# Learned estimates of DFT results for materials that may not exist

ML-HSE06 run on CTiO₄ (P2₁/c, no. 14), (101̄) slab, from the bulk band edges finished: IP = 9.28 eV
ML-r2SCAN+U run on AlVO₃ (P3₂21, no. 154), (101̄2) slab, from the bulk band edges finished: IP = 5.50 eV
ML-HSE06 run on InN (Fm-3m), (100) surface, from the bulk band edges finished: IP = 4.91 eV
ML-HSE06 run on GaAs (P6₃mc, no. 186), (101̄0) slab, from the bulk band edges finished: IP = 5.18 eV
ML-HSE06 run on ordered Cs₂NiTe₂.₅S₀.₅ (P1, no. 1), (112̄) slab, from the bulk band edges finished: IP = 4.16 eV
ML-HSE06 run on ordered Ga₁.₂₅Al₀.₇₅Se₃ (R3m, no. 160), (0001) slab, from the bulk band edges finished: IP = 5.91 eV
ML-HSE06 run on Mn3F8 (P-1), (100) surface, from the bulk band edges finished: IP = 8.24 eV
ML-r2SCAN+U run on Na₂V₃BiO₁₀ (P1, no. 1), (001) slab, from the bulk band edges finished: IP = 7.15 eV
ML-HSE06 run on Hf3GeP12O32 (C2/c), (31-1) surface, from the bulk band edges finished: IP = 7.75 eV
ML-HSE06 run on ordered Ba₁.₅Ca₀.₅Si (Ibam, no. 72), (011) slab, from the bulk band edges finished: IP = 2.58 eV
ML-HSE06 run on K3Nb3O6(BO3)2 (P-62m), (10-10) surface, from the bulk band edges finished: IP = 7.96 eV
ML-HSE06 run on C₂₄H₂₂Cl₆N₆O₄Zn (C2, no. 5), (100) slab, from the bulk band edges finished: IP = 6.39 eV
ML-HSE06 run on In2SbP (I-42d), (001) surface, from the bulk band edges finished: IP = 4.83 eV
ML-HSE06 run on rhombohedral DyOF, (0001) slab, from the bulk band edges (remark: 4f levels left out) finished: IP = 7.60 eV
ML-HSE06 run on PSe₂ (C2/m, no. 12), (112̄) slab, from the bulk band edges finished: IP = 5.39 eV
ML-r2SCAN run on NaAsF6 (P-1), (100) surface, from the bulk band edges finished: IP = 10.43 eV
ML-HSE06 run on Sm₃Y₃Ta₂O₁₄ (Cmcm, no. 63), (011) slab, from the bulk band edges (remark: 4f levels left out) finished: IP = 7.10 eV
ML-HSE06 run on Co₄TiO₈ (C2/m, no. 12), (711̄) slab, from the bulk band edges finished: IP = 7.54 eV
ML-HSE06 run on K₂Ba₁₀Si₄O₁₉ (P4/m, no. 83), (100) slab, from the bulk band edges finished: IP = 3.97 eV
ML-r2SCAN+rVV10 run on FrRb3Au4 (R-3m), (01-12) surface, from the bulk band edges finished: IP = 2.85 eV
ML-HSE06 run on Sr₃IrO₆ (R3̄, no. 148), (112̄0) slab, from the bulk band edges finished: IP = 4.67 eV
ML-r2SCAN run on NiF2 (P42/mnm), (100) surface, from the bulk band edges finished: IP = 8.53 eV
ML-HSE06 run on Bi₃Ir₈Sb₅Se₅S₃ (R3, no. 146), (101̄4) slab, from the bulk band edges finished: IP = 5.06 eV
ML-HSE06 run on Ca2HfO4 (I4/mmm), (112) surface, from the bulk band edges finished: IP = 5.64 eV